Machine-learning estimates, not calculations

cubic SiC (space group F4̄3m), vacancy-assisted diffusion of substitutional As on C sites, 3C, q = 0
functional: surrogate r2SCAN
migration barrier: 4.53 eV

monoclinic HfZrO₄ (space group Pc), defect pair of a Ge-on-Hf substitution and a C-on-O substitution (Ge_{Hf}–C_{O}), an ordered alloy
functional: surrogate HSE06
binding energy Eb (n-type limit, EF = Ec, isolated defects minus complex): -1.25 eV

α-quartz SiO₂ (space group P3₂21), defect pair of a Cu-on-Si substitution and an Al-on-Si substitution (Cu_{Si}–Al_{Si})
functional: ML-predicted HSE06
remark: shallow levels aren't counted
transition level (−3/−4) above Ev: 5.84 eV

o-HfO₂ (space group Pca2₁), defect pair of a S-on-O substitution and a Br-on-O substitution (S_{O}–Br_{O})
functional: ML-estimated HSE06
binding energy Eb (Br_{O}[−1] + S_{O}[−1] -> (Br_{O}–S_{O})[−2], isolated defects minus complex): 0.56 eV

GaN, defect pair of an interstitial O atom and a Sc-on-Ga substitution (Oᵢ–Sc_{Ga})
functional: estimated HSE06
remark: shallow levels aren't counted
donor level (+1/0) above Ev: 0.32 eV

corundum (Al₂O₃), defect pair of a Si-on-Al substitution and a Li-on-Al substitution (Si_{Al}–Li_{Al})
functional: ML-estimated HSE06
remark: shallow levels aren't counted
donor level (+1/0) above Ev: 0.88 eV

monoclinic ZrO₂ (space group P2₁/c), Reᵢ migration, monoclinic, q = 0
functional: ML-predicted HSE06
migration barrier: 2.66 eV

quartz-type GeO₂, defect pair of an interstitial Cu atom and a Na-on-Ge substitution (Cuᵢ–Na_{Ge})
functional: ML-HSE06
binding energy Eb (Na_{Ge}[−3] + Cuᵢ[+1] -> (Na_{Ge}–Cuᵢ)[−2], isolated defects minus complex): 3.1 eV

ZnO, defect pair of a Ta-on-Zn substitution and a S-on-O substitution (Ta_{Zn}–S_{O})
functional: surrogate HSE06
binding energy Eb (neutral pair from neutral constituents, isolated defects minus complex): -0.01 eV

hexagonal BeO (space group P6₃mc), Moᵢ migration, wurtzite, q = +2
functional: ML-estimated HSE06
migration barrier: 2.26 eV

2H-WS₂ (space group P6₃/mmc), defect pair of a Mg-on-W substitution and a B-on-W substitution (Mg_{W}–B_{W})
functional: ML-HSE06
binding energy Eb (B_{W}[−1] + Mg_{W}[−1] -> (B_{W}–Mg_{W})[−2], isolated defects minus complex): 0.53 eV

zinc-blende InP (space group F-43m), O on P's site next to interstitial Ni
functional: surrogate HSE06
binding energy Eb (neutral pair from neutral constituents, isolated defects minus complex): 0.44 eV

Si, Scᵢ migration, q = +3
functional: ML-HSE06
migration barrier: 1.43 eV

ZnTe, defect pair of an interstitial Fe atom and a Si-on-Zn substitution (Feᵢ–Si_{Zn})
functional: surrogate HSE06
binding energy Eb (neutral pair from neutral constituents, isolated defects minus complex): 0.53 eV

β-Ga₂O₃, defect pair of an interstitial F atom and a C-on-Ga substitution (Fᵢ–C_{Ga})
functional: ML-HSE06
remark: shallow levels aren't counted
double donor level (+2/+1) above Ev: 0.46 eV

rutile SnO2 (space group P42/mnm), Re on Sn's site next to a vacancy of Sn
functional: ML-predicted HSE06
binding energy Eb (Re_{Sn}[+2] + V_{Sn}[−3] -> (Re_{Sn}–V_{Sn})[−1], isolated defects minus complex): 4.62 eV

GaAs, defect pair of a Ti-on-Ga substitution and Ga on the As site (Ti_{Ga}–Ga_{As})
functional: ML-HSE06
binding energy Eb (Ga_{As}[−1] + Ti_{Ga}[0] -> (Ga_{As}–Ti_{Ga})[−1], isolated defects minus complex): 1.03 eV

cubic Cu₂O (space group Pn3̄m), defect pair of an interstitial H atom and an Al-on-Cu substitution (Hᵢ–Al_{Cu})
functional: estimated HSE06
remark: shallow levels aren't counted
double donor level (+2/+1) above Ev: 0.08 eV

anatase TiO₂ (space group I4₁/amd), defect pair of a Sn-on-Ti substitution and a La-on-Ti substitution (Sn_{Ti}–La_{Ti})
functional: estimated HSE06
binding energy Eb (La_{Ti}[+2] + Sn_{Ti}[0] -> (La_{Ti}–Sn_{Ti})[+2], isolated defects minus complex): 0.04 eV

AlN, defect pair of an interstitial C atom and a Mn-on-Al substitution (Cᵢ–Mn_{Al})
functional: ML-predicted HSE06
remark: shallow levels aren't counted
double acceptor level (−1/−2) above Ev: 4.12 eV

C-type Sc₂O₃, defect pair of an Y-on-Sc substitution and a Ga-on-Sc substitution (Y_{Sc}–Ga_{Sc})
functional: ML-estimated HSE06
binding energy Eb (Ga_{Sc}[0] + Y_{Sc}[0] -> (Ga_{Sc}–Y_{Sc})[0], isolated defects minus complex): 0.17 eV

zinc-blende SiGe, defect pair of a C-on-Ge substitution and a B-on-Si substitution (C_{Ge}–B_{Si}), an ordered alloy
functional: ML-estimated HSE06
binding energy Eb (B_{Si}[−1] + C_{Ge}[0] -> (B_{Si}–C_{Ge})[−1], isolated defects minus complex): -0.48 eV

ZnSe, defect pair of an interstitial Ni atom and an In-on-Zn substitution (Niᵢ–In_{Zn})
functional: ML-predicted HSE06
binding energy Eb (In_{Zn}[+1] + Niᵢ[+1] -> (In_{Zn}–Niᵢ)[+2], isolated defects minus complex): -0.38 eV

beta-Si3N4 (space group P63/m), Cd on Si's site next to P on Si's site
functional: ML-predicted HSE06
binding energy Eb (Cd_{Si}[−2] + P_{Si}[−3] -> (Cd_{Si}–P_{Si})[−5], isolated defects minus complex): -1.92 eV

SrTiO3 (space group I4/mcm), Ge migration by the interstitial mechanism, tetragonal, charge 0
functional: estimated HSE06
migration barrier: 1.01 eV

GaP, defect pair of an interstitial C atom and a Sn-on-Ga substitution (Cᵢ–Sn_{Ga})
functional: estimated HSE06
remark: shallow levels aren't counted
double donor level (+2/+1) above Ev: 0.12 eV

La2O3 (space group P-3m1), Re migration by the vacancy mechanism, hexagonal, on La's site, paired with a vacancy of La, charge -1
functional: ML-predicted r2SCAN
migration barrier: 2.29 eV

cubic Y₂O₃, defect pair of an interstitial Fe atom and a Sn-on-Y substitution (Feᵢ–Sn_{Y})
functional: estimated HSE06
remark: shallow levels aren't counted
double donor level (+2/+1) above Ev: 3.36 eV

BN (space group F-43m), Ca on B's site next to Sn on B's site
functional: ML-estimated HSE06
remark: shallow levels aren't counted
double donor level (+2/+1) above Ev: 0.19 eV

hafnon (HfSiO₄), defect pair of a W-on-Hf substitution and a F-on-O substitution (W_{Hf}–F_{O})
functional: estimated HSE06
binding energy Eb (F_{O}[−1] + W_{Hf}[−3] -> (F_{O}–W_{Hf})[−4], isolated defects minus complex): 0.43 eV

ceria (CeO₂) (space group Fm3̄m), defect pair of an interstitial Fe atom and a Si-on-O substitution (Feᵢ–Si_{O})
functional: ML-estimated HSE06
remark: shallow levels aren't counted
transition level (+4/+2) above Ev: 1.87 eV